Estimates, from a fitted model

Columns: ML-estimated Debye temperature [kelvin]; ML-estimated mean atomic volume [Å³]; ML-estimated thermal conductivity [W/mK]; ML-estimated polycrystalline shear modulus [GPa]; ML-estimated incompressibility [GPa]
SrPd0.7Ga0.3Ge3: 261 21.0 13.4 30.1 71
Co4GeP10: 619 13.86 15.3 116 160
TlCo2As2: 220 17.78 11.4 32.1 62
Ba2FeMnO6: 401 12.95 2.74 62 120
PSe2: 157 26.8 2.84 9.3 16
NdCu0.954Ag0.106As2: 268 19.86 13.2 40.5 90
ZrAg2: 268 18.51 31.7 42.2 110
Mo6Pd6C: 381 14.13 15.2 98 280